formula & symmetry & case & method & result \\
\hline
Pb2Fe3O6Cl & Pnma & - & ML-r2SCAN+rVV10 & mean electron effective mass 8.9 electron masses \\
monoclinic ordered Ga0.5Al0.5 & C2/m, #12 & (22-1) face & ML-RPBE & adsorption energy of H by RPBE 0.30 eV \\